Within ML-r2SCAN, Sc8SbO32As7 (No. 121) is found to have an average electron effective mass of 1.19 m_0.
Within ML-r2SCAN+rVV10, C15H14BrN2O3V (Pc) is found to have an average electron effective mass of 11.7 m_0.
Within ML-r2SCAN+U, Ni2NaKO4 (No. 12) is found to have an average electron effective mass of 2.43 m_0.
C14H12AgN6NiO2 (C2/c) was studied in ML-r2SCAN+rVV10, where its average electron effective mass equals 10.0 m_0.
NbB5O10 (No. 14) was studied in ML-r2SCAN, where its average electron effective mass equals 9.1 m_0.
RhFe3Mg2O8 (No. 166) was studied in ML-r2SCAN+U, where its average electron effective mass equals 5.2 m_0.
Within ML-r2SCAN, Zr2SrBaO6 (No. 123) is found to have an average electron effective mass of 0.58 m_0.
Within ML-r2SCAN+rVV10, Te4H4O4I2 (No. 14) is found to have an average electron effective mass of 0.80 m_0.
Within ML-r2SCAN+rVV10, ScLiKCsAs2 (No. 2) is found to have an average electron effective mass of 1.78 m_0.
HfCeO4 (No. 141) was studied in ML-r2SCAN+U, where its average electron effective mass equals 18.4 m_0.
Within ML-r2SCAN, AgCs2ClF8 (No. 10) is found to have an average electron effective mass of 14.0 m_0.
Within ML-r2SCAN+rVV10, CdSHCl (No. 186) is found to have an average electron effective mass of 0.33 m_0.